the (100) ordered AgTe0.5S1.5 surface (Cmc21) was studied in ML-r2SCAN+rVV10, where its E_vac − E_VBM equals 5.72 eV.
a-SiO2/(Li,P)O_x/a-HfO2 (Li:P = 75:25 in the interlayer) was studied in ML-r2SCAN (remark: a learned potential made the glass; this method failed a lab check; the HfO2 is largely crystalline), where its V_t shift equals -0.783 V.
CuRhVS4 (Imma) was studied in ML-r2SCAN, where its estimated energy gap equals 0.00 eV.
Within ML-r2SCAN, the (01-12) Ir5Ge3 surface (R-3m) is found to have a vacuum work function of 4.98 eV.
Within ML-r2SCAN, Ga3CoSc3 (C2/m) is found to have a plasma frequency ω_p of 2.10 eV.
Within ML-r2SCAN+D4, the (0001) surface of Mo2Si3As3SeS3 (R3) is found to have a specific surface energy of 0.11 J/m^2.
Within ML-r2SCAN+rVV10, the (0001) NpTlRbBr6 surface (P-31c) (from the bulk band edges) is found to have an E_vac − E_VBM of 6.17 eV.
GaPtLa (Pnma) was studied in ML-r2SCAN, where its estimated energy gap equals 0.00 eV.
Within ML-r2SCAN+rVV10, Ag(001) on W-ended W2B(001) (CuAl2 structure) (remark: this method failed a lab check) is found to have a work of separation of 3.13 J/m^2.
Within ML-r2SCAN, Cu2Fe3La2Si2 (P21) is found to have a plasma energy ħω_p (r2SCAN) of 1.47 eV.
YLa3Te2 (C2/m) was studied in ML-HSE06, where its estimated energy gap equals 0.00 eV.
non-crystalline B22Mo22Ni56 was studied in ML-r2SCAN (remark: a learned potential made the glass), where its density (d) equals 8.79 g/cm^3.
P63/mmc Mg(0001) on Fm-3m MgS(100) was studied in ML-r2SCAN+rVV10 (remark: this method failed a lab check), where its work of separation equals 0.40 J/m^2.
MgLu2O4 (Fd-3m) was studied in ML-r2SCAN, where its shear modulus equals 69 GPa.
Within ML-r2SCAN, largely disordered Be3Mo on amorphous Al2O3 (remark: a learned potential made the glass) is found to have an unrelaxed W_sep of 2.99 J/m^2.
F vacancy in K5Pr4Si4O16F (I-4) (in the growth that favours it most) was studied in ML-r2SCAN with HSE06 band edges (remark: further charges may be stable), where its formation energy with the Fermi level at midgap equals -0.69 eV.
the (100) MgP2 surface (Cmc21) was studied in ML-r2SCAN+rVV10, where its specific surface energy equals 0.70 J/m^2.
AlBeTi2Hf14NO33 (I-4) was studied in ML-r2SCAN, where its electron effective mass equals 11.3 m₀.
Within ML-r2SCAN+rVV10, the (101) AlRb6As3 surface (P21/m) is found to have a specific surface energy of 0.31 J/m^2.
Within ML-r2SCAN+rVV10, TlHBr2 (I4/mcm) (calculated at 300 K) is found to have a κ_L (isotopically pure) of 0.54 W/m·K.
Al4ZnSb4S (I-4) was studied in ML-HSE06, where its formation energy per atom equals -0.34 eV atom⁻¹.
CaGeMo2F12 (I4/m) was studied in ML-r2SCAN, where its electron effective mass equals 2.38 m₀.
The (010) surface of Ni2OS (Pmmn) (from the bulk band edges) was studied in ML-HSE06, where its E_vac − E_VBM equals 6.06 eV.
Cu9Sc2Ba8Ge5 (P-1) was studied in ML-r2SCAN+rVV10, where its estimated energy gap equals 0.00 eV.